NbRbO3 (space group R3m) / ML-r²SCAN / optical permittivity ε_opt 4.68
amorphous Fe71Ta13B16 / ML-r²SCAN (remark: a learned potential made the glass) / ρ 9.32 g/cm³